MgIr2/β-Ga2O3(001) contact by ML-r2SCAN with HSE06 band edges (remark: this method failed a lab check) => barrier height ΦBn 0.3 eV
BaCu3Ti4O12 (Im-3) by ML-r²SCAN => effective mass (holes) 2.8 m_0
1L-PbI2 on a Co(0001) electrode by ML-r2SCAN+rVV10 => unrelaxed work of separation W_sep 0.6 J/m2
K3TiSi2O6F3 (P1), (100) surface by ML-r²SCAN => specific surface energy 0.4 J/m2
GdVIn (P4/nmm), (101) surface by ML-r²SCAN => work function Φ 3.5 eV
K4RbCu2I5Br2 (R-3m) by ML-r2SCAN+rVV10 => effective mass (holes) 7 m_0
Rb3Hf3Tl3Si2Te11 (P2), (10-1) surface by ML-r2SCAN+rVV10 => ionization energy 4.0 eV
Ti4ON (I41md), (110) surface by ML-r²SCAN => specific surface energy 2.4 J/m2
RuAl(110) on Bi2O3(010) (bismite structure) by ML-r2SCAN+rVV10 with HSE06 band edges => barrier height ΦBn 1.2 eV
potassium chloroplatinite (P4/mmm) by ML-HSE06 => ε_inf 2.7
CuPd(110) on Li2O(111) (antifluorite structure) by ML-r2SCAN+rVV10 (remark: this method failed a lab check) => interfacial work of separation 0.8 J/m2
CaLa3Bi2 (P-4m2) by ML-r2SCAN+rVV10 => K0 46 GPa
crystalline AgSi on amorphous HfO2 by ML-r²SCAN (remark: a learned potential made the glass) => unrelaxed work of separation 1.6 J/m2
crystalline Ti3Zn gate on Al2O3 by ML-r²SCAN (remark: a learned potential made the glass) => unrelaxed work of separation 3.7 J/m2
ordered Cd0.5Zn0.5SnAs2 (I-4) by ML-r2SCANh (remark: without LO-TO splitting) => highest phonon wavenumber at q = 0 (without LO–TO splitting) 238 cm^-1
CsZr4Te8 (R-3m) by ML-r2SCAN+rVV10 => ΔHf -1.1 eV atom⁻¹